Surrogate-model predictions for possibly hypothetical materials (not first-principles results).

[ML-r2SCAN+rVV10] Na2USbTe4 [P2/m]: effective mass of electrons along the crystallographic c axis = 1.22 m₀
[ML-r2SCAN meta-GGA] barium lead oxide (Ba3Pb2O7) [I4/mmm]: effective mass of electrons along the crystallographic c axis = 0.62 m₀
[ML-r2SCAN+rVV10] Sr7TeAs4 [P31c]: effective mass of electrons along the crystallographic c axis = 0.35 m₀
[ML-r2SCAN meta-GGA] magnesium tantalum nitride (Mg2TaN3) [Cmc21]: effective mass of electrons along the crystallographic c axis = 0.67 m₀
[ML-r2SCAN+U] MnHf3O6 [Cmmm]: effective mass of electrons along the crystallographic c axis = 0.93 m₀
[ML-r2SCAN meta-GGA] BaSiO2S [Cmcm]: effective mass of electrons along the crystallographic c axis = 0.39 m₀
[ML-r2SCAN+rVV10] lanthanum telluride (La2Te3) [R-3m]: effective mass of electrons along the crystallographic c axis = 1.22 m₀
[ML-r2SCAN+rVV10] tantalum rhodium sulfide (TaRhS4) [Pmn21]: effective mass of electrons along the crystallographic c axis = 7.5 m₀